Machine-learning estimates, not calculations

At the surrogate r2SCAN+rVV10 level, a film of NdGa$_2$(10$\bar{1}$1) on LaInO$_3$(100) (remark: this method failed a lab check: work of separation) shows a W$_{sep}$ of 1.88 J/m^2.